Surrogate-model predictions

Crystal	Functional	Work of separation [J/m²]
P-3m1 MgCl2(0001) on Pnma SnSe(100)	surrogate r2SCAN+rVV10	0.23